Read every value below as a machine-learned estimate of what the stated method would give, not as a calculation or measurement. Some random noise has been added.

System: the silver(111)/alumina(0001) (corundum type) interface with N at an areal density of 3.7 nm^-2 (remark: this method failed a lab check: a work of adhesion's change between two substrates); functional: ML-estimated r2SCAN+rVV10; work of separation (relaxed separated slabs minus the joined interface, per unit area, with the impurity on its preferred side): 0.4 J m-2.
With exchange and correlation described by ML-estimated r2SCAN, the impurity-modified work of separation for the CuAu(101)-on-FeB-type titanium monosilicide (210) interface carrying S at 2/3 monolayer coverage (remark: not checked against measurements) is 0.47 J m-2.
ML-estimated r2SCAN relaxed separation work (lower of the values for leaving the impurity on the film or on the substrate) for an interface holding N at an areal density of 8.2 nm^-2 between rhenium(0001) and ζ-Fe2N-type dimolybdenum carbide (111) (remark: not checked against measurements): about 2.6 J m-2.
We report the ML-estimated r2SCAN+rVV10 relaxed work of separation (impurity left on the energetically preferred surface) for a layer of iron(110) on a substrate of CuAl2-type dinickel boride (101) with 4.7e14 atoms/cm² of F sandwiched between them (remark: this method has passed no lab check, and failed one on pairs that react) as 2.9 J m-2.
We consider molybdenum(110) on Mo-terminated cubic perovskite-type strontium molybdate(IV) (001) with C impurities at 1.4e15 cm⁻² between them (remark: this method has passed no lab check, and failed one on pairs that react), for which the ML-estimated r2SCAN+rVV10 relaxed separation work is 1.8 J m-2.
Applied to tungsten(110) on silica(0001) (quartz type) with 7.3e14 S atoms per square centimetre trapped beneath the film (remark: not checked against measurements), ML-estimated r2SCAN gives the work of adhesion (energy per area to part the interface into relaxed surfaces, leaving the impurity where the energy is lower) as 0.1 J m-2.
The work of separation that ML-estimated r2SCAN assigns to silver(111) in contact with TaN-terminated ε-Fe2N-type ditantalum nitride (11-21) across an interface containing 6.9 atoms/nm² of B (remark: not checked against measurements) is 2.5 J m-2.
Q: What is the ML-estimated r2SCAN relaxed work of separation for an interface holding F at a dose of 9.2e14 cm^-2 between titanium nitride (001) and B-terminated aluminium diboride-type magnesium diboride (0001) (remark: not checked against measurements)? A: 0.71 J m-2.
For the relaxed work of separation (cost per unit area of detaching the film, with the impurity on the more favourable face) of the tin(100)/rock salt-type tantalum carbide (001) stack with N at a dose of 3.7e14 cm^-2 between the layers (remark: not checked against measurements), ML-estimated r2SCAN yields about 0.8 J m-2.
The ML-estimated r2SCAN prediction for the work of separation of the iridium(111)/anti-CdI2-type tantalum hemicarbide (0001) boundary decorated with 3.4e14 atoms/cm² of N (remark: not checked against measurements) is 3.9 J m-2.
Turning to an overlayer of gold(001) on aluminium diboride-type scandium diboride (10-11) with C at a dose of 2.9e14 cm^-2 at the buried interface (remark: this method has passed no lab check, and failed one on pairs that react), the ML-estimated r2SCAN+rVV10 film-substrate work of separation (including relaxation, with the impurity remaining on the surface where it is more stable) amounts to 2.4 J m-2.
Using ML-estimated r2SCAN+rVV10, we find that the separation energy per unit area (after relaxation, impurity kept on the side that minimizes the energy) for the platinum(001)/orthorhombic perovskite-type sodium tantalate (120) stack with 8.9e14 O atoms per square centimetre between the layers (remark: this method failed a lab check: a work of adhesion's change between two substrates) is 0.92 J m-2.
In ML-estimated r2SCAN, the relaxed adhesion energy (work per area to split the interface, minimized over which surface keeps the impurity) associated with indium(101) on hafnium oxide (100) (polar orthorhombic hafnia type) with an amount of C equivalent to 0.25 ML where the two meet (remark: not checked against measurements) is 0.32 J m-2.
